Approximate values from a learned model for possibly hypothetical materials (not first-principles results).

| crystal | space group | method | electron-phonon resistivity at 300 K [μΩ·cm] |
|---|---|---|---|
| Sc2FeRh5B2 | P4/mbm | ML-DFT (PBEsol) | 34.7 |
| rhombohedral Ta3BiSbS6 | #146 | ML-r2SCAN meta-GGA | 118 |
| Ti2NbGe | P4/mmm | ML-DFT (PBEsol) | 30.4 |
| tetragonal V2CuAu | #99 | ML-DFT (PBEsol) | 27.2 |
| monoclinic Zr2CrPd11Rh | #6 | ML-r2SCAN meta-GGA | 36.4 |
| TbMnSi | P4/nmm | ML-DFT (PBEsol) | 127 |
| hexagonal SrIr3B2 | #191 | ML-r2SCAN meta-GGA | 14.6 |
| hexagonal LaZnGa | #186 | ML-DFT (PBEsol) | 54 |